Values estimated by a neural network for possibly hypothetical materials (not simulated directly)

We ran ML-r2SCAN+rVV10 on Cd3Ca2TeSe4(110) (space group Imm2, No. 44) and found that its ionization energy is 5.52 eV.
We ran ML-DFT (r2SCAN) on In2AlN3(100) (space group Cmc2_1, No. 36) and found that its ionization energy is 5.40 eV.
We ran ML-DFT (r2SCAN) on the (112) surface of Al2SnSe (space group P-4m2) and found that its ionization energy is 4.87 eV.
We ran ML-DFT (r2SCAN) on the (10-14) surface of Ba2NF (space group R-3m) and found that its ionization energy is 2.08 eV.
We ran ML-DFT (r2SCAN) on Ba12Cl5F19(10-10) (space group P-62m, No. 189) and found that its ionization energy is 6.39 eV.
We ran ML-DFT (r2SCAN) on Sr3RuIO9(0001) (space group R-3, No. 148) and found that its ionization energy is 4.51 eV.
When the (11-20) surface of RbIrPbH6 (space group P3m1) is calculated with ML-DFT (r2SCAN), the ionization energy is 4.80 eV.
When Sn2Sb2O2Se2S(0001) (space group P-3m1, No. 164) is calculated with ML-r2SCAN+rVV10, the ionization energy is 5.15 eV.
We ran ML-DFT (r2SCAN) on the (01-1) surface of Ra6PrNdI2F16 (space group P-1) (remark: 4f levels left out) and found that its ionization energy is 5.58 eV.
We ran ML-DFT (r2SCAN) on the (103) surface of Fr5IBr4 (space group Immm) and found that its ionization energy is 5.24 eV.
We ran ML-DFT (r2SCAN) on the (010) surface of LiTiOF3 (space group Pc) and found that its ionization energy is 8.44 eV.
When the (012) surface of Nb3Tl6Br20Cl (space group P-1) is calculated with ML-r2SCAN+rVV10, the ionization energy is 6.73 eV.
When Ca6RhGaO9(10-11) (space group P6_3/mmc, No. 194) is calculated with ML-r2SCAN+U, the ionization energy is 3.48 eV.
When orthorhombic LaCrO3(111) is calculated with ML-r2SCAN+rVV10, the ionization energy is 4.69 eV.
We ran ML-r2SCAN+rVV10 on Cu3PaSe4(110) (space group P-43m, No. 215) and found that its ionization energy is 5.00 eV.
We ran ML-r2SCAN+rVV10 on NaCa2SbTe(001) (space group P4/nmm, No. 129) and found that its ionization energy is 3.67 eV.
We ran ML-DFT (r2SCAN) on Ga16WTe8As31(001) (space group Cm, No. 8) and found that its ionization energy is 4.68 eV.
We ran ML-DFT (r2SCAN) on Mg2Sn7PdO18(100) (space group C2/m, No. 12) and found that its ionization energy is 7.39 eV.
When the (110) facet of Cs3(As2O2F10)(AsF6) (space group P-1, No. 2) is calculated with ML-r2SCAN+rVV10, the ionization energy is 7.75 eV.
We ran ML-r2SCAN+U+rVV10 on MoWO5(001) (space group P4/n, No. 85) and found that its ionization energy is 6.65 eV.
When MgGaAsO5(011) (space group P-1, No. 2) is calculated with ML-DFT (r2SCAN), the ionization energy is 7.75 eV.
We ran ML-r2SCAN+rVV10 on PbSnSe2(110) (space group Pmc2_1, No. 26) and found that its ionization energy is 4.80 eV.
When the (010) surface of Mn2HfSe4 (space group Cmmm) is calculated with ML-r2SCAN+rVV10, the ionization energy is 5.42 eV.
When the (21-31) facet of phenacite (Be2SiO4) is calculated with ML-DFT (r2SCAN), the ionization energy is 7.22 eV.